crystal & space group & system & theory & tensile surface stress averaged over directions [N/m] \\
\hline
titanium gadolinium nitride (Ti$_{3}$GdN$_{4}$) & Cmmm, orthorhombic & (110) surface plane & ML-r²SCAN & 0.71 \\
SnV6Se8 & R-3 & (01-12) surface & ML-r²SCAN & 0.46 \\
K4P3 & Cmcm & (010) surface & ML-r²SCAN+rVV10 & 0.17 \\
Al2SnO6 & Fmmm & (001) surface & ML-r²SCAN+rVV10 & 1.44 \\